Calculated results with some random noise added

crystal & symmetry & system & method & remark & result \\
\hline
Hf0.5Zr0.5O2 in hafnia's polar orthorhombic form, with Hf and Zr in alternate (001) planes & - & N substituting for O next to Y on the Zr site & approximate HSE06 & the host may rearrange around N_O–Y_Zr(+4); N_O–Y_Zr(+4) may not be converged & ε(+4/+3) above the valence band maximum 0.93 eV \\
monoclinic HfO2 & P21/c & one Ta atom in place of a host Hf atom next to Sc on the Hf sublattice & approximate HSE06 & - & 0/-1 level, VBM-referenced 4.61 eV \\
quartz-type GeO2 & - & Al_Ge-V_O pair & approximate HSE06 & - & neutral complex dissociation energy 1.73 eV \\
4H-SiC & P63mc & F interstitial next to substitutional F on the C site & approximate HSE06 & - & equilibrium binding energy at mid-gap 3.86 eV \\
CaF2 & - & mobile interstitial Co with charge +1, fluorite-type, unpaired electrons: 2 & approximate r2SCAN & - & diffusion barrier (in all three dimensions) 1.88 eV \\
β-Ga2O3 & - & Mg on Ga's site next to interstitial Ga & approximate HSE06 & - & +2/0 thermodynamic level (from VBM) 3.97 eV \\
2H-AlN & - & Si at a site normally held by Al with Mg occupying one Al site as its nearest neighbour & approximate HSE06 & - & E_B (neutral) 6.03 eV \\
bixbyite Y2O3 & - & complex of the F_O substitutional defect and substitutional Ge on the Y site at nearest-neighbour separation & approximate HSE06 & - & binding energy associated with F_O(+1) + Ge_Y(+1) → F_O–Ge_Y(+2) -0.13 eV \\
Ta & Im-3m & vacancy-assisted Ti on Ta sites (with V_Ta), bcc & approximate r2SCAN & - & kinetic barrier to long-range diffusion (in all three dimensions) 1.16 eV \\
2H-WS2 & - & nearest-neighbor pair of a Re atom occupying a W site and Cl on the S site & approximate HSE06 & at or just beyond a band edge in HSE06 & ε(+2/+1) − E_V -0.77 eV \\
C & - & Sb_C with a neighbouring V_C, q = -1, diamond-cubic & approximate r2SCAN & r2SCAN's barrier changed by -0.91 eV from the smaller supercell to the larger, so it may not be converged in the cell's size & energy barrier for diffusion (excluding formation) (in all three dimensions) 10.12 eV \\
ZrSiO4 & I41/amd & N_O substitution beside La in place of one Zr atom & approximate HSE06 & - & neutral complex dissociation energy 1.5 eV \\
MgO & - & Sb atom at an interstitial site [-1], rock-salt & approximate r2SCAN & - & migration barrier (in all three dimensions) 0.69 eV \\
wurtzite GaN & - & complex of Al in place of one Ga atom and an extra, interstitial Ga atom & approximate HSE06 & the host may rearrange around Al_Ga–Ga_i(+1) & binding energy (positive if they attract) (between neutral defects) 0.22 eV \\
bixbyite In2O3 & Ia-3 & complex of germanium replacing an indium atom and tin in place of one indium atom & approximate HSE06 & - & neutral complex dissociation energy 0.15 eV \\
diamond cubic Si & Fd-3m & nearest-neighbor pair of N replacing a Si atom and In on the Si site & approximate HSE06 & - & fixed-charge binding energy (q = 0) 1.84 eV \\
monoclinic ZrO2 & P21/c & substitutional Ga on the Zr sublattice beside F on the O site & approximate HSE06 & - & (0/-2) level measured from the valence band maximum 4.56 eV \\
zinc-blende InP & F-43m & O on P's site next to Se on P's site & approximate HSE06 & the host may rearrange around O_P–Se_P(0) & binding energy (positive if they attract) (between neutral defects) 0.97 eV \\
beta-Si3N4 & - & nearest-neighbour pair of Mg on the Si sublattice and substitutional Ge on the Si site & approximate HSE06 & the host may rearrange around Ge_Si–Mg_Si(+1) & complex binding energy with E_F at the valence band's top 0.23 eV \\
zinc-blende BN & - & Mg atom occupying a B site next to Si substituting for B & approximate HSE06 & - & association energy for Mg_B(0) + Si_B(+1) → Mg_B–Si_B(+1) 0.72 eV \\
α-Al2O3 & - & C on O's site next to Ti on Al's site & approximate HSE06 & C_O–Ti_Al(+7) may not be converged; the host may rearrange around C_O–Ti_Al(+7); C_O(+6) may not be converged & binding energy of the complex formed via C_O(+6) + Ti_Al(+1) → C_O–Ti_Al(+7) -2.27 eV \\
hafnon (HfSiO4) & - & nearest-neighbour pair of one Al atom in place of a host Si atom and substitutional La on the Hf site & approximate HSE06 & Al_Si–La_Hf can rearrange into a lower defect & binding energy (positive if they attract) (Al_Si(-1) + La_Hf(-1) → Al_Si–La_Hf(-2)) -0.56 eV \\
CuAu-type InGaAs2 & - & single Sn atom replacing In adjacent to S substituting for As, an ordered alloy & approximate HSE06 & - & neutral binding energy -0.73 eV \\
rhombohedral perovskite LaAlO3 & - & 1NN complex of a vacant O site with a single O vacancy & approximate HSE06 & - & binding energy of the pair in charge state 0 0.07 eV \\